Surrogate-model predictions for materials that may not exist (not calculations):

When amorphous BiSiSbSe (atomic ratio Bi:Si:Sb:Se = 15:16:19:50) is calculated with ML-r²SCAN+D3 (remark: a learned potential made the glass), the estimated E_gap (excl. tail states) is 1.57 eV. When amorphous Ta–Ga–Ti–Mg–O (15.5 at.% Ta, 9.4 at.% Ga, 4.7 at.% Ti, 4 at.% Mg and 66.3 at.% O) is calculated with ML-HSE06 (remark: a learned potential made the glass), the estimated band gap including tail states is 4.48 eV.